Pt2TlS3 homobilayer; ML-r²SCAN+rVV10 (remark: this method failed a lab check); work of separation: 0.486 J/m²
InTe homobilayer; ML-r²SCAN+rVV10 (remark: this method failed a lab check); work of separation: 0.229 J/m²
AcCoI homobilayer; ML-r²SCAN+rVV10 (remark: this method failed a lab check); work of separation: 0.263 J/m²
OsOBr homobilayer; ML-r²SCAN+rVV10 (remark: this method failed a lab check); work of separation: 0.291 J/m²
VS2Br2 homobilayer; ML-r²SCAN+rVV10 (remark: this method failed a lab check); work of separation: 0.220 J/m²
SnTe homobilayer; ML-r²SCAN+rVV10 (remark: this method failed a lab check); work of separation: 0.387 J/m²
bilayer AlCBr; ML-r²SCAN+rVV10 (remark: this method failed a lab check); work of separation: 0.241 J/m²
bilayer GaGeSe; ML-r²SCAN+rVV10 (remark: this method failed a lab check); work of separation: 0.251 J/m²